Surrogate-model predictions

tetragonal CuAl₂(110) on trigonal IrGe₄(0001) was studied in surrogate r2SCAN+rVV10, where its separation work equals 2.3 J/m². Within surrogate r2SCAN+rVV10, Ag(111) on In2O3(0001) (corundum structure) (remark: this method failed a lab check: a work of adhesion's change between two substrates) is found to have an ideal work of separation (W_sep) of 1.21 J/m². Fd-3m ScNi2(100) on Pm-3m ScPt3(111) was studied in surrogate r2SCAN+rVV10, where its separation work equals 3.96 J/m². tetragonal MoSi₂(001) on tetragonal Ta₂Si(211) was studied in surrogate r2SCAN+rVV10, where its separation work equals 3.71 J/m². tetragonal Nb₅Ge₃(110) on tetragonal Mo₅Ge₃(101) was studied in surrogate r2SCAN+rVV10, where its separation work equals 4.02 J/m². Cu3Au-type VIr₃(100) on cubic RbMnF₃(100) was studied in surrogate r2SCAN+rVV10 (remark: this method failed a lab check: work of separation), where its separation work equals 1.6 J/m². Within surrogate r2SCAN+rVV10, hexagonal TaB₂(0001) on cubic SnTe(111) (remark: this method failed a lab check: work of separation) is found to have a separation work of 2.49 J/m². tetragonal MoB(001) on tetragonal FeGa₃(101) was studied in surrogate r2SCAN+rVV10 (remark: this method failed a lab check: work of separation), where its separation work equals 3.2 J/m². Pm-3m LaMg(110) on Pm-3m TbZn(110) was studied in surrogate r2SCAN+rVV10, where its separation work equals 1.9 J/m². Within surrogate r2SCAN+rVV10, MAX-phase Ti₂GaN(0001) on tetragonal Tb₂O₂Te(103) (remark: this method failed a lab check: work of separation) is found to have a separation work of 2.3 J/m². Within surrogate r2SCAN+rVV10, cubic AuZn(110) on hexagonal NbSe₂(0001) is found to have a separation work of 0.83 J/m². tetragonal NbAs(001) on cubic Ir(111) was studied in surrogate r2SCAN+rVV10, where its separation work equals 5.88 J/m². hcp Er(101̄0) on face-centered cubic Pt(100) was studied in surrogate r2SCAN+rVV10, where its separation work equals 5.62 J/m². Within surrogate r2SCAN+rVV10, I4/mcm Pt3Ge(101) on P3121 GaPO4(0001) (remark: this method failed a lab check: work of separation) is found to have a separation work of 1.64 J/m². Within surrogate r2SCAN+rVV10, cubic Pd₃Sn(100) on hexagonal Zr(0001) is found to have a separation work of 4.94 J/m². Within surrogate r2SCAN+rVV10, orthorhombic Pd₇Se₄(110) on orthorhombic P(010) (remark: this method failed a lab check: work of separation) is found to have a separation work of 1.28 J/m². hexagonal WN(0001) on hexagonal MoTe₂(0001) was studied in surrogate r2SCAN+rVV10 (remark: this method failed a lab check: work of separation), where its separation work equals 1.72 J/m². Within surrogate r2SCAN+rVV10, C2/m Sr2Ru3O10(100) on Cmc21 SrBi2Ta2O9(110) (remark: this method failed a lab check: work of separation) is found to have a separation work of 1.29 J/m². Within surrogate r2SCAN+rVV10, tetragonal ZnF₂(110) on SiC(110) (F4̄3m) is found to have a separation work of 2.43 J/m². Within surrogate r2SCAN+rVV10, β-Co(110) on delafossite PtCoO₂(0001) is found to have a separation work of 5.58 J/m². Within surrogate r2SCAN+rVV10, Im-3m Fe(111) on P-6m2 NbN(10-10) is found to have a separation work of 2.92 J/m². Within surrogate r2SCAN+rVV10, an Al(001)/Mo₅Si₃(101) stack (remark: this method has passed no lab check, and failed one on pairs that react) is found to have an ideal work of separation (W_sep) of 3.34 J/m². cubic NiAl(111) on cubic Co₂MnSi(111) was studied in surrogate r2SCAN+rVV10, where its separation work equals 5.59 J/m². trigonal Ag₂F(101̄0) on rutile-type IrO₂(100) was studied in surrogate r2SCAN+rVV10, where its separation work equals 1.31 J/m².